Machine-learning estimates, not calculations

We ran estimated hybrid DFT (HSE06) on a pair made of a N atom occupying an O lattice site and Na at an interstitial site in baddeleyite-type hafnium oxide and found that its E_bind (N_O′ + Na_i′ ⇌ (N_O-Na_i)′′, energy released on pairing) is 0.03 eV.
We ran surrogate hybrid DFT (HSE06) on C on Zr's site next to interstitial Ni in monoclinic ZrO2 [P21/c] and found that its E_bind (C_Zr^× + Ni_i^• ⇌ (C_Zr-Ni_i)^•, energy released on pairing) is 1.68 eV.
When a pair made of a Nb atom occupying a Si lattice site and the C vacancy in 4H-silicon carbide is calculated with ML-estimated hybrid DFT (HSE06), the E_bind (Nb_Si^• + V_C^× ⇌ (Nb_Si-V_C)^•, energy released on pairing) is 2.58 eV.
We ran ML-predicted hybrid DFT (HSE06) on a pair made of a C atom occupying a Sb lattice site and N at an interstitial site in gallium antimonide (GaSb) and found that its E_bind (C_Sb′ + N_i′ ⇌ (C_Sb-N_i)′′, energy released on pairing) is 0.37 eV.
We ran ML-hybrid DFT (HSE06) on a pair made of the N vacancy and Li at an interstitial site in gallium nitride (GaN) and found that its E_bind (V_N′ + Li_i^• ⇌ (V_N-Li_i)^×, energy released on pairing) is 1.29 eV.
When a pair made of a Ca atom occupying an Al lattice site and a Ga atom occupying an Al lattice site in theta-alumina is calculated with estimated hybrid DFT (HSE06), the E_bind (neutral pair from neutral constituents, energy released on pairing) is 0.03 eV.
When a pair made of a N atom occupying an O lattice site and an Y atom occupying a Zr lattice site in monoclinic ordered Hf0.5Zr0.5O2 [Pc] (an ordered alloy) is calculated with estimated hybrid DFT (HSE06), the E_bind (N_O^••••• + Y_Zr′ ⇌ (N_O-Y_Zr)^••••, energy released on pairing) is 0.92 eV.
When a pair made of a C atom occupying an As lattice site and a Cl atom occupying an As lattice site in CuAu-type In0.5Ga0.5As (an ordered alloy) is calculated with estimated hybrid DFT (HSE06), the E_bind (neutral pair from neutral constituents, energy released on pairing) is 1.17 eV.
When a pair made of an Ag atom occupying a Cd lattice site and F at an interstitial site in cadmium telluride (CdTe) is calculated with ML-hybrid DFT (HSE06), the E_bind (Ag_Cd′ + F_i′ ⇌ (Ag_Cd-F_i)′′, energy released on pairing) is -0.33 eV.
We ran ML-predicted hybrid DFT (HSE06) on a pair made of a Cl atom occupying an O lattice site and the O vacancy in cubic scandium oxide [Ia-3] and found that its E_bind (neutral pair from neutral constituents, energy released on pairing) is 0.43 eV.
We ran ML-hybrid DFT (HSE06) on a pair made of a P atom occupying an O lattice site and Li at an interstitial site in alpha-tin monoxide and found that its E_bind (neutral pair from neutral constituents, energy released on pairing) is 1.1 eV.
When a pair made of substitutional Ag and substitutional Te in cubic carbon (C) [Fd-3m] is calculated with estimated hybrid DFT (HSE06), the E_bind (Ag_C′ + Te_C^•• ⇌ (Ag_C-Te_C)^•, energy released on pairing) is 5.13 eV.
When a pair made of a Cl atom occupying an O lattice site and N at an interstitial site in rutile tin dioxide [P42/mnm] is calculated with surrogate hybrid DFT (HSE06), the E_bind (neutral pair from neutral constituents, energy released on pairing) is 1.04 eV.
We ran ML-estimated hybrid DFT (HSE06) on a pair made of a Ca atom occupying a Ga lattice site and the O vacancy in β-gallium oxide [C2/m] and found that its E_bind (neutral pair from neutral constituents, energy released on pairing) is 2.38 eV.
When a pair made of a B atom occupying a Mg lattice site and a Ba atom occupying a Mg lattice site in magnesium oxide (MgO) is calculated with ML-estimated hybrid DFT (HSE06), the E_bind (B_Mg^• + Ba_Mg^• ⇌ (B_Mg-Ba_Mg)^••, energy released on pairing) is 0.82 eV.
We ran ML-estimated hybrid DFT (HSE06) on a pair made of a K atom occupying a Ga lattice site and a Si atom occupying an As lattice site in gallium arsenide (GaAs) and found that its E_bind (EF at the VBM, energy released on pairing) is 0.83 eV.
When a pair made of a Li atom occupying an Y lattice site and a Si atom occupying an Y lattice site in cubic yttrium oxide [Ia-3] is calculated with estimated hybrid DFT (HSE06), the E_bind (neutral pair from neutral constituents, energy released on pairing) is 4.89 eV.
We ran ML-estimated hybrid DFT (HSE06) on a pair made of a Sb atom occupying a Hf lattice site and Ni at an interstitial site in hafnon (hafnium silicate) and found that its E_bind (Sb_Hf′ + Ni_i^× ⇌ (Sb_Hf-Ni_i)′, energy released on pairing) is 0.78 eV.
We ran surrogate hybrid DFT (HSE06) on a pair made of a N atom occupying an O lattice site and an Y atom occupying a Si lattice site in quartz (silica) [P3221] and found that its E_bind (N_O^× + Y_Si′ ⇌ (N_O-Y_Si)′, energy released on pairing) is 0.08 eV.
When a pair made of H at an interstitial site and Li at an interstitial site in beta-silicon nitride [P63/m] is calculated with surrogate hybrid DFT (HSE06), the E_bind (neutral pair from neutral constituents, energy released on pairing) is 3.85 eV.
We ran ML-estimated hybrid DFT (HSE06) on interstitial Li next to interstitial Si in diamond cubic Si [Fd-3m] and found that its E_bind (Li_i^• + Si_i^× ⇌ (Li_i-Si_i)^•, energy released on pairing) is 0.66 eV.
We ran surrogate hybrid DFT (HSE06) on Be on Ge's site next to Zn on Ge's site in diamond-cubic Ge [Fd-3m] and found that its E_bind (neutral pair from neutral constituents, energy released on pairing) is -0.29 eV.
We ran estimated hybrid DFT (HSE06) on a pair made of a Bi atom occupying a Ge lattice site and an O atom occupying a Ge lattice site in zinc-blende Si0.5Ge0.5 [F-43m] (an ordered alloy) and found that its E_bind (EF at the VBM, energy released on pairing) is 0.04 eV.
We ran ML-predicted hybrid DFT (HSE06) on a pair made of a Cl atom occupying a P lattice site and K at an interstitial site in indium phosphide (InP) and found that its E_bind (EF at the CBM, energy released on pairing) is 0.15 eV.
We ran surrogate hybrid DFT (HSE06) on a pair made of a Br atom occupying an O lattice site and the Zn vacancy in zinc oxide (ZnO) and found that its E_bind (EF at the VBM, energy released on pairing) is 1.64 eV.
We ran estimated hybrid DFT (HSE06) on a pair made of the N vacancy and Mn at an interstitial site in aluminum nitride (AlN) and found that its E_bind (V_N^• + Mn_i^•• ⇌ (V_N-Mn_i)^•••, energy released on pairing) is 0.01 eV.
We ran surrogate hybrid DFT (HSE06) on a pair made of a Cu atom occupying an In lattice site and Be at an interstitial site in c-indium oxide and found that its E_bind (Cu_In′′ + Be_i^•• ⇌ (Cu_In-Be_i)^×, energy released on pairing) is 2.62 eV.
We ran ML-estimated hybrid DFT (HSE06) on a pair made of a Mg atom occupying a Cu lattice site and a Mo atom occupying a Cu lattice site in cuprite cuprous oxide and found that its E_bind (Mg_Cu^• + Mo_Cu^× ⇌ (Mg_Cu-Mo_Cu)^•, energy released on pairing) is 0.25 eV.
We ran ML-predicted hybrid DFT (HSE06) on a pair made of a Hf atom occupying a Zn lattice site and O on the Ga site in monoclinic IGZO (InGaZnO4) [P2/m] (an ordered alloy) and found that its E_bind (EF at midgap, energy released on pairing) is -0.07 eV.
When a pair made of N on the O site and Ni at an interstitial site in orthorhombic disilicon dinitride oxide (Si2N2O) [Cmc21] is calculated with estimated hybrid DFT (HSE06), the E_bind (N_O′ + Ni_i′′ ⇌ (N_O-Ni_i)′′′, energy released on pairing) is -0.63 eV.
When a pair made of a Sr atom occupying a Ge lattice site and a Zn atom occupying a Ge lattice site in rutile germanium dioxide [P42/mnm] is calculated with surrogate hybrid DFT (HSE06), the E_bind (neutral pair from neutral constituents, energy released on pairing) is 1.64 eV.
When a pair made of a Li atom occupying a B lattice site and a Ta atom occupying a B lattice site in cubic boron nitride (BN) [F-43m] is calculated with ML-hybrid DFT (HSE06), the E_bind (Li_B′′ + Ta_B^• ⇌ (Li_B-Ta_B)′, energy released on pairing) is 1.91 eV.